{"formula": "ErPt2 on GaAs(001)", "xc": "ML-r2SCAN meta-GGA", "interfacial energy γ [J m⁻²]": 0.4}